ML-DFT-r2SCAN predicts that an YIr contact to InP(110) has a specific interface energy γ_i of -0.49 J m⁻².
ML-DFT-r2SCAN gives Ca2Rh2B (C2/c) an estimated energy gap of 0.00 eV.
ML-r2SCAN+rVV10 with HSE06 band edges gives Fm-3m TaC(100) on P21/m TiS3(001) (remark: this method failed a lab check) a Schottky barrier height for electrons of 0.23 eV.
ML-r2SCAN+rVV10 gives melt-quenched amorphous Ag48N37C15 (2.465 g/cm3) (remark: a learned potential made the glass) a Young's modulus E of 91 GPa.
ML-DFT-r2SCAN predicts that a-SiO2/a-HfO2 (oxide layer: 75% W + 25% Gd) (remark: a learned potential made the glass; this method failed a lab check; the HfO2 is largely crystalline) has a Vth change of -0.224 V.
ML-r2SCAN+U gives TlCoAsO4 (I-4) an electron band mass of 1.20 mₑ.
ML-DFT-r2SCAN predicts that ordered Cs0.5K1.5Sn2S3 (P-1) has a high-frequency dielectric constant ε_∞ (r2SCAN) of 5.18.
ML-G0W0 with spin-orbit coupling predicts that Ag2MgSiTe4 (I-42m) has an estimated energy gap of 1.47 eV.
ML-DFT-r2SCAN predicts that Ti2TaMn2 (Cmcm) has an electrical resistivity at 300 K of 20.3 μΩ-cm.
ML-DFT-PBEsol predicts that Y10Al2In5Fe2Pd (P-3m1) has an electrical resistivity at 300 K of 77 μΩ-cm.
ML-DFT-r2SCAN gives a-ZrO2 with a crystalline V3MoC4 overlayer (remark: a learned potential made the glass; this method failed a lab check) an effective metal work function of 4.26 eV.
ML-DFT-r2SCAN gives KMgAl3TiSi2O12 (C2) an average LTC at 300 K excluding isotope scattering, from r2SCAN Boltzmann transport calculations of 3.7 W/m·K.
ML-r2SCAN+rVV10 gives La2Sr3Ge3 (Cmcm) a compression modulus of 39.0 GPa.
ML-r2SCAN with HSE06 band edges gives an ErAu2 contact to 4H-SiC(000-1) (remark: this method failed a lab check; 4f levels left out) a Schottky barrier height for electrons of 2.38 eV.
ML-r2SCAN+rVV10 predicts that SnBiF7 (P21) has a hole mass of 1.45 mₑ.
ML-DFT-r2SCAN gives RhGeS (P21/c) a high-frequency dielectric constant ε_∞ (r2SCAN) of 20.8.
ML-r2SCAN+rVV10 with HSE06 band edges predicts that the Fe(110)/1L GaS junction (remark: this method failed a lab check) has a Schottky barrier height for electrons of 0.74 eV.
ML-DFT-HSE06 predicts that Ti6Po10As5 (Pmm2) has an estimated energy gap of 0.00 eV.
ML-r2SCAN+rVV10 gives Co2B(101) covered by ZrTe(10-10) (remark: this method failed a lab check) a work of separation per unit area of 1.64 J m⁻².
ML-DFT-r2SCAN predicts that HfNiRuAl (F-43m) has a ΔE_f of -0.69 eV per atom.
ML-DFT-r2SCAN gives Na2ZnCoO4 (P2/c) a static relative permittivity of 12.1.
ML-DFT-r2SCAN predicts that a (111) slab of CaPt3Al4 (P4/mmm) has a specific surface energy of 1.28 J m⁻².
ML-DFT-r2SCAN predicts that a (010) slab of LiNb2VBi4O14 (P-1) has a VBM depth below vacuum of 6.64 eV.
ML-DFT-r2SCAN gives a CoGa contact to GaN(10-10) a specific interface energy γ_i of 1.43 J m⁻².
ML-HSE06 with spin-orbit coupling where it matters, over all directions gives Al3Si24GeP3C24 (I41/amd) (carriers: electrons) an electron band mass of 0.43 mₑ.
ML-DFT-r2SCAN predicts that K2TlGaPb4 (P4212) has an estimated energy gap of 0.33 eV.
ML-r2SCAN+U and HSE06 predicts that CuCrF8 (P-1) has a static relative permittivity of 6.21.
ML-DFT-r2SCAN gives CsCuS2 (P21) a hole mass of 3.7 mₑ.
ML-DFT-HSE06 gives melt-quenched amorphous As64Se17Te15Sb4 (remark: a learned potential made the glass) an estimated band gap (tail states excluded) of 1.59 eV.
ML-DFT-r2SCAN predicts that Ba2Sr4Nb3 (P-6) has a compression modulus of 17.4 GPa.
ML-DFT-r2SCAN predicts that a TaIr3 contact to AlGaSb2(110) has a specific interface energy γ_i of 0.96 J m⁻².
ML-DFT-r2SCAN predicts that a (021) slab of SrNi2Fe3 (Cmmm) has a specific surface energy of 1.38 J m⁻².